lithium hexafluorosilicate(311) surface (Cmce), from the bulk band edges by ML-HSE06 hybrid DFT => ionization energy 11.01 eV